Predictions of a model fitted to DFT for real and hypothetical materials (not first-principles results):

the Hf impurity in Rh at T = 550 K was studied in ML-DFT-r2SCAN, where its free energy of grain boundary segregation equals -0.36 eV. the Mg impurity in Al at T = 700 K was studied in ML-DFT-r2SCAN, where its free energy of grain boundary segregation equals -0.31 eV. Br in Cu at 900 K was studied in ML-DFT-r2SCAN, where its free energy of grain boundary segregation equals -1.09 eV. Within ML-DFT-r2SCAN, the P impurity in Mo at T = 650 K is found to have a free energy of grain boundary segregation of -1.80 eV. the N impurity in Al at T = 750 K was studied in ML-DFT-r2SCAN, where its free energy of grain boundary segregation equals -0.33 eV. I in Al at 400 K was studied in ML-DFT-r2SCAN, where its free energy of grain boundary segregation equals -1.81 eV. Within ML-DFT-r2SCAN, the S impurity in Cu at T = 400 K is found to have a free energy of grain boundary segregation of -1.04 eV. the Zr impurity in Ru at T = 400 K was studied in ML-DFT-r2SCAN, where its free energy of grain boundary segregation equals -0.68 eV.